Estimated by a model fitted to DFT

Compound & Space group & System & Theory & Result \\
\hline
HfO2 & Pca2_1 & In_Hf-C_i pair & ML-hybrid DFT (HSE06) & association energy (positive = bound) for In_Hf^-1 + C_i^+4 ⇌ (In_Hf-C_i)^+3 1.24 eV \\
monoclinic ZrO2 & P2_1/c & In_Zr-Nb_Zr pair & surrogate hybrid DFT (HSE06) & association energy (positive = bound) for In_Zr^-1 + Nb_Zr^-1 ⇌ (In_Zr-Nb_Zr)^-2 -0.13 eV \\
HfZrO4 & Pc & K_Hf-K_i pair, ordered alloy structure & ML-hybrid DFT (HSE06) & association energy (positive = bound) for K_Hf^-3 + K_i^+1 ⇌ (K_Hf-K_i)^-2 0.87 eV \\
zinc blende SiGe & - & O_Ge-P_Ge pair, ordered alloy structure & ML-estimated hybrid DFT (HSE06) & association energy (positive = bound) for p-type limit, E_F = E_v -0.24 eV \\
2H-WSe2 & P6_3/mmc & Li_W-Sn_W pair & ML-predicted hybrid DFT (HSE06) & association energy (positive = bound) for Li_W^-1 + Sn_W^-2 ⇌ (Li_W-Sn_W)^-3 0.13 eV \\
c-BN & - & Mg_B-C_i pair & ML-estimated hybrid DFT (HSE06) & association energy (positive = bound) for Mg_B^-1 + C_i^0 ⇌ (Mg_B-C_i)^-1 1.04 eV \\
diamond cubic Si & Fd-3m & Ag_Si-Mn_i pair & ML-predicted hybrid DFT (HSE06) & association energy (positive = bound) for Ag_Si^0 + Mn_i^+1 ⇌ (Ag_Si-Mn_i)^+1 1.4 eV \\
c-In2O3 & - & Be_In-Ca_In pair & ML-estimated hybrid DFT (HSE06) & association energy (positive = bound) for Be_In^0 + Ca_In^-1 ⇌ (Be_In-Ca_In)^-1 0.44 eV \\
Si2N2O & Cmc21 & interstitial O next to interstitial vanadium (V, which isn't a vacancy) & ML-hybrid DFT (HSE06) & association energy (positive = bound) for O_i^-2 + vanadium_i^+1 ⇌ (O_i-vanadium_i)^-1 2.69 eV \\
2H-MoS2 & - & Se_S-Y_Mo pair & ML-predicted hybrid DFT (HSE06) & association energy (positive = bound) for n-type limit, E_F = E_c -0.03 eV \\
cubic Y2O3 & Ia-3 & pair made of zirconium substituting for yttrium and a vanadium interstitial defect & estimated hybrid DFT (HSE06) & association energy (positive = bound) for n-type limit, E_F = E_c 0.58 eV \\
wurtzite GaN & P6_3mc & Mn_Ga-Zr_Ga pair & ML-predicted hybrid DFT (HSE06) & association energy (positive = bound) for neutral pair from neutral constituents 2.21 eV \\
romarchite (SnO) & - & C_O-K_Sn pair & estimated hybrid DFT (HSE06) & association energy (positive = bound) for E_F = E_v + E_g/2 1.12 eV \\
2H-AlN & - & Hf_Al-Mn_i pair & ML-estimated hybrid DFT (HSE06) & association energy (positive = bound) for n-type limit, E_F = E_c 1.26 eV \\
InGaZnO4 & P2/m & Sn_In-Sn_Zn pair, ordered alloy structure & ML-estimated hybrid DFT (HSE06) & association energy (positive = bound) for E_F = E_v + E_g/2 -0.59 eV \\
C & Fd-3m & Cr on C's site next to Mg on C's site & surrogate hybrid DFT (HSE06) & association energy (positive = bound) for Cr_C^0 + Mg_C^-1 ⇌ (Cr_C-Mg_C)^-1 3.91 eV \\
MgO & Fm-3m & Be on Mg's site next to Ga on Mg's site & ML-hybrid DFT (HSE06) & association energy (positive = bound) for neutral pair from neutral constituents 0.48 eV \\
4H-SiC & - & Cl_C-Fe_Si pair & estimated hybrid DFT (HSE06) & association energy (positive = bound) for p-type limit, E_F = E_v 0.79 eV \\
cubic BAs & F-43m & As on B's site next to interstitial Cr & ML-estimated hybrid DFT (HSE06) & association energy (positive = bound) for p-type limit, E_F = E_v -0.59 eV \\
θ-Al2O3 & - & N_O-Sc_Al pair & ML-estimated hybrid DFT (HSE06) & association energy (positive = bound) for N_O^-1 + Sc_Al^0 ⇌ (N_O-Sc_Al)^-1 -0.06 eV \\
diamond-cubic Ge & Fd-3m & Te_Ge-F_i pair & ML-hybrid DFT (HSE06) & association energy (positive = bound) for n-type limit, E_F = E_c 0.79 eV \\
alpha-quartz GeO2 & P3121 & Cu on Ge's site next to Nb on Ge's site & ML-predicted hybrid DFT (HSE06) & association energy (positive = bound) for Cu_Ge^-3 + Nb_Ge^+1 ⇌ (Cu_Ge-Nb_Ge)^-2 2.55 eV \\
cuprite Cu2O & - & Na_Cu-P_Cu pair & ML-estimated hybrid DFT (HSE06) & association energy (positive = bound) for Na_Cu^0 + P_Cu^+2 ⇌ (Na_Cu-P_Cu)^+2 0.33 eV \\
α-quartz SiO2 & - & Fe_Si-O_i pair & ML-estimated hybrid DFT (HSE06) & association energy (positive = bound) for Fe_Si^-1 + O_i^-2 ⇌ (Fe_Si-O_i)^-3 -1.23 eV \\